Estimates for ideal, clean interfaces

Task: estimate the ML-predicted r2SCAN+rVV10 result for Co2FeAl(110) on an orthorhombic CaSnO3(001) substrate (remark: this method failed a lab check: work of separation).
Answer: work per unit area to separate the interface into two free surfaces 2.19 J m-2

Q: What does ML-predicted r2SCAN+rVV10 give for RbDyO2(0001) on a MgO(100) substrate?
A: The work per unit area to separate the interface into two free surfaces is 0.2 J m-2.

Task: estimate the ML-predicted r2SCAN+rVV10 result for Ta(110) on top of CoO-terminated PtCoO2(01−11) (remark: this method has passed no lab check, and failed one on pairs that react).
Answer: reversible work per unit area to separate the interface into two free surfaces 4.28 J m-2

Task: estimate the ML-predicted r2SCAN+rVV10 result for Nb3Si(100) on a Fe2B(001) substrate.
Answer: work per unit area to separate the interface into two free surfaces 4.57 J m-2

Q: What does ML-predicted r2SCAN+rVV10 give for Ca(110) on a RbErO2(10-14) substrate (remark: this method failed a lab check: work of separation)?
A: The work per unit area to separate the interface into two free surfaces is 0.87 J m-2.

Q: What does ML-predicted r2SCAN+rVV10 give for TbMg(110) on a RbSmO2(10-14) substrate (remark: this method failed a lab check: work of separation)?
A: The work per unit area to separate the interface into two free surfaces is 0.74 J m-2.

Task: estimate the ML-predicted r2SCAN+rVV10 result for TiAl(110) on a Pd3Sn(110) substrate.
Answer: work per unit area to separate the interface into two free surfaces 3.62 J m-2

Task: estimate the ML-predicted r2SCAN+rVV10 result for HfMo2(110) on a Bi4Se3(0001) substrate.
Answer: work per unit area to separate the interface into two free surfaces 3.06 J m-2

Q: What does ML-predicted r2SCAN+rVV10 give for Cs2PtCl6(100) on a trigonal SiO2(01-11) substrate?
A: The work per unit area to separate the interface into two free surfaces is 0.18 J m-2.

Q: What does ML-predicted r2SCAN+rVV10 give for InGaN2(010) [wurtzite (10-10)] on a WO3(001) substrate?
A: The work per unit area to separate the interface into two free surfaces is 0.91 J m-2.

Q: What does ML-predicted r2SCAN+rVV10 give for Fm-3m KBr(100) on P4/nmm PrOI(001)?
A: The work per unit area to separate the interface into two free surfaces is 0.16 J m-2.

Task: estimate the ML-predicted r2SCAN+rVV10 result for Ti5Si3(10-10) on a LaZn(110) substrate.
Answer: work per unit area to separate the interface into two free surfaces 2.8 J m-2